Machine-learning estimates, not calculations

estimated r2SCAN+rVV10 run on Na(110)/B-terminated YB2(0001) (aluminium diboride type) (remark: this method has passed no lab check, and failed one on pairs that react) finished: work of interfacial separation per unit area = 2.47 J/m²
estimated r2SCAN+rVV10 run on I4/mcm Ir3Si(101) on P-3m1 Ti2O(01-11) finished: interface separation energy = 4.7 J/m²
estimated r2SCAN+rVV10 run on Fm-3m Co2FeAl(111) on P21212 Pd7Se4(010) finished: interface separation energy = 3.37 J/m²
estimated r2SCAN+rVV10 run on Cmcm ZrSi2(010)/P4_2/mnm RuIn3(001) junction (remark: this method failed a lab check: work of separation) finished: interface separation energy = 2.6 J/m²
estimated r2SCAN+rVV10 run on Pnma PbBr2(100) on Ia-3 AgSbF6(100) finished: interface separation energy = 0.33 J/m²
estimated r2SCAN+rVV10 run on Pbca ZnAs(001)/C2/m Ga2O3(100) junction finished: interface separation energy = 0.48 J/m²
estimated r2SCAN+rVV10 run on R-3m NaTmS2(0001)/I4_1/amd ScVO4(100) junction finished: interface separation energy = 0.44 J/m²
estimated r2SCAN+rVV10 run on P6_3/mmc Ru(0001)/P6_422 TaSi2(10-10) junction finished: interface separation energy = 4.24 J/m²
estimated r2SCAN+rVV10 run on R-3 Mo3Te4(10-11)/P4_2/mnm Ti2N(110) junction finished: interface separation energy = 2.46 J/m²
estimated r2SCAN+rVV10 run on P6_3/mmc Cr2AlC(10-10)/R-3m PdCoO2(01-12) junction finished: interface separation energy = 2.59 J/m²
estimated r2SCAN+rVV10 run on Fm-3m PaN(111)/P4/mmm FePt(101) junction finished: interface separation energy = 4.78 J/m²
estimated r2SCAN+rVV10 run on Fm-3m YPo(100) on Im-3m W(110) finished: interface separation energy = 1.97 J/m²